A fitted model's guesses for known or invented materials (not calculations):

ML-r2SCAN+rVV10 with HSE06 band edges run on monolayer WS2 on a Nb2CS2 electrode (remark: this method failed a lab check) finished: electron barrier = 1.76 eV
ML-r2SCAN+rVV10 with HSE06 band edges run on monolayer PbI2 on a Zn(10-10) electrode (remark: this method failed a lab check) finished: electron barrier = 0.01 eV
ML-r2SCAN+rVV10 with HSE06 band edges run on monolayer MoSi2N4 on a TaS2 electrode (remark: this method failed a lab check) finished: electron barrier = 1.99 eV
ML-r2SCAN+rVV10 with HSE06 band edges run on monolayer arsenene on a Ga(010) electrode (remark: this method failed a lab check) finished: electron barrier = 0.72 eV
ML-r2SCAN+rVV10 with HSE06 band edges run on monolayer InSe on a Cu(111) electrode (remark: this method failed a lab check) finished: electron barrier = 0.23 eV
ML-r2SCAN+rVV10 with HSE06 band edges run on monolayer MoTe2 on a 1T-TaS2 electrode (remark: this method failed a lab check) finished: electron barrier = 1.16 eV
ML-r2SCAN+rVV10 with HSE06 band edges run on monolayer SnS on a Nb2CS2 electrode (remark: this method failed a lab check) finished: electron barrier = 1.90 eV
ML-r2SCAN+rVV10 with HSE06 band edges run on monolayer WSi2N4 on a ZrC(100) electrode (remark: this method failed a lab check) finished: electron barrier = 0.73 eV
ML-r2SCAN+rVV10 with HSE06 band edges run on monolayer PtTe2 on Au(111) (remark: this method failed a lab check) finished: electron barrier = 0.74 eV
ML-r2SCAN+rVV10 with HSE06 band edges run on monolayer MoS2 on a Tl(10-10) electrode (remark: this method failed a lab check) finished: electron barrier = 0.24 eV
ML-r2SCAN+rVV10 with HSE06 band edges run on monolayer Bi2Te3 on Ni(111) (remark: this method failed a lab check) finished: electron barrier = -0.73 eV
ML-r2SCAN+rVV10 with HSE06 band edges run on monolayer PtS2 on a Re(0001) electrode (remark: this method failed a lab check) finished: electron barrier = 1.20 eV